Crystal  Method  Remark  Work of separation [J/m²]
NiB (010) (Cmcm)/NbAu2 (10-10) (P6/mmm) interface  ML-r²SCAN+rVV10  this method failed a lab check  3.95
PtSn (10-10) (P63/mmc)/Sc2Te3 (001) (Fddd) interface  ML-r²SCAN+rVV10  this method failed a lab check  0.78
Mg4Nb2O9 (0001) (P-3c1)/LaZn (111) (Pm-3m) interface  ML-r²SCAN+rVV10  this method failed a lab check  2.17
R-3m Tl2O(0001) on I-42d CuInSe2(110)  ML-r²SCAN+rVV10  this method failed a lab check  0.33
ZrB12 (110) (Fm-3m)/CaSnO3 (0001) (R-3) interface  ML-r²SCAN+rVV10  this method failed a lab check  1.54
C2/c Y2SiO5(10-1) on R-3m GeSb2Te4(0001)  ML-r²SCAN+rVV10  this method failed a lab check  0.32
P-3m1 La2O2S(0001) on Fddd RuGa2(001), fit 2  ML-r²SCAN+rVV10  this method failed a lab check  1.13
Pt2Si (112) (I4/mmm)/K2S (110) (Fm-3m) interface  ML-r²SCAN+rVV10  this method failed a lab check  1.02
IrO2 (100) (P42/mnm)/CuGaSe2 (110) (I-42d) interface  ML-r²SCAN+rVV10  this method failed a lab check  1.39
AlN (11-20) (P63mc)/RbLaO2 (0001) (R-3m) interface  ML-r²SCAN+rVV10  this method failed a lab check  0.24
TbAs (100) (Fm-3m)/Pb2ZrTiO6 (110) (I4mm) [perovskite (100)] interface  ML-r²SCAN+rVV10  this method failed a lab check  1.57
NbP (001) (I41md)/La3TaO7 (110) (Cmcm) interface  ML-r²SCAN+rVV10  this method failed a lab check  1.72
Zn (0001) (P63/mmc)/Ag3PSe4 (010) (Pmn21) interface  ML-r²SCAN+rVV10  this method failed a lab check  0.57
I4/mmm La2O2Te(102) on P4132 Mo3Al2C(110), fit 2  ML-r²SCAN+rVV10  this method failed a lab check  1.51
ZnF2 (100) (P42/mnm)/LaBO3 (100) (Pnma) interface  ML-r²SCAN+rVV10  this method failed a lab check  1.41
Fm-3m LiCl(100) on F-43m AlP(110)  ML-r²SCAN+rVV10  this method failed a lab check  0.41